This document contains no calculations or measurements, only machine-learned estimates of what each named method would give. Some random noise has been added.

ML-predicted HSE06 | the Fe_Si substitutional defect in the first coordination shell of Sn occupying one Si site in SiGe (remark: all defects neutral) | binding energy | about 0.42 eV
As for interstitial Na placed at the Rh2P-on-SiGe(110) interface (remark: an idealized interface), the interface segregation energy (referenced to the dopant inside the semiconductor, negative if the best interface site attracts it) with ML-predicted r2SCAN comes out at -0.9 eV.
Modelling RuAl(110) bonded to CaF2(110) (fluorite structure) with 12.1 atoms/nm² of H in between (remark: this method failed a lab check: a work of adhesion's change between two substrates) with ML-predicted r2SCAN+rVV10, one finds that the relaxed separation energy per unit area is 0.5 J/m2.
What does ML-predicted r2SCAN+rVV10 give for the interfacial work of separation of the NiAl(110)/tungsten carbide-type MoC(10-10) interface after the addition of a sheet density of 1.4e15 C atoms per cm² (remark: this method has passed no lab check, and failed one on pairs that react)? 2.4 J/m2.
The binding energy of the added interstitial obtained with ML-predicted HSE06 for an interstitial Mn atom attached to a complex of one vacancy and two Mg on adjoining lattice sites in silicon (remark: all defects neutral) is about 2.4 eV.
As for the Mg-on-Si substitution sitting between the Ta2Ni (relaxed from COD 1524530) film and the Si(001) surface (remark: an idealized interface), the energy of segregation (dopant at the optimal interface site minus dopant in the semiconductor) with ML-predicted r2SCAN comes out at about -3.6 eV.
With the ML-predicted HSE06 functional, the neutral-pair binding energy for rhombohedral LaAlO3 containing Ca at a site normally held by Al and B at an interstitial site as nearest neighbours works out to 4.8 eV.
Evaluating the pair binding energy (energy of the isolated neutral defects minus that of the neutral pair) for the nearest-neighbour configuration of the Zn_i defect and Zn substituting for Ge in SiGe with ML-predicted HSE06 gives about 1.7 eV.
Property: binding energy; system: the first-neighbour pair formed by Hf at an interstitial site and an extra Hf atom between lattice sites in Si (Fd-3m) (remark: all defects neutral); ML-predicted HSE06 value: 1.63 eV.
In the ML-predicted HSE06 description of a defect pair in GaAs (F-43m) with Br substituting for As next to the Pt interstitial, the neutral complex binding energy is 0.93 eV.
Estimated pair dissociation energy (energy needed to split the neutral pair into isolated neutral defects) for a pair of adjacent defects in TiO2 (I41/amd) comprising one W atom in an interstitial position and Mo at an interstitial site (ML-predicted HSE06): about 0.4 eV.
Within the ML-predicted r2SCAN approximation, the interfacial dopant segregation energy for the MgPd (relaxed from COD 1538006)/Si(111) heterointerface hosting an interstitial Ni atom (remark: an idealized interface) takes the value -1.00 eV.
Density functional theory with ML-predicted r2SCAN puts the work of separation after relaxation for NiAl(110) on α-MoB-type WB(112) with B at a dose of 6.9e14 cm^-2 between them (remark: not checked against measurements) at 2.8 J/m².
Density functional theory with ML-predicted HSE06 puts the neutral binding energy (referenced to the two isolated neutral defects, positive if pairing is favoured) for one Cu atom in an interstitial position in the first coordination shell of S on the Ge sublattice in SiGe, ordered as zinc blende (the real alloy is random) at 0.98 eV.
In the case of the Cu(111)/HfSiO4(100) (zircon structure) junction incorporating Ti at a coverage of 0.36 ML (remark: this method failed a lab check: a work of adhesion's change between two substrates), the relaxed adhesion energy (work per area to split the interface, minimized over which surface keeps the impurity) from ML-predicted r2SCAN+rVV10 is 1.73 J/m².
With the ML-predicted HSE06 functional, the binding energy (neutral pair relative to its separate neutral parts, positive if bound) for Cd substituting for Si paired with substitutional F on the Si site at nearest-neighbour distance in silicon works out to about 2.46 eV.
The short answer is that the ML-predicted r2SCAN best-site segregation energy (interface minus semiconductor interior) for the Ru_i defect at the interface between amorphous Ta0.7La0.3O2.2 and Si(001) (remark: an idealized interface; a learned potential made the glass) is -0.4 eV.
The predicted binding energy (neutral pair relative to its separate neutral parts, positive if bound) for the nearest-neighbour pair of the C-on-Se substitution and a single Au adatom in monolayer MoSe2, using ML-predicted HSE06, is 1.79 eV.
